amorphous B21Ni46Fe23Ta10 by ML-r2SCAN meta-GGA (remark: a learned potential made the glass) → mass per unit volume 9.5 g cm⁻³
Li3Ni2O6Sb in C2/m by ML-r2SCAN meta-GGA → high-frequency dielectric constant 3.8
Pd in P63/mmc, dilute Ag solute by ML-r2SCAN meta-GGA → solution enthalpy referenced to the pure solute element 0.0 eV
Hg10Br8O6Zn in I-42m by ML-r²SCAN+rVV10 → effective mass (holes) 2.5 m0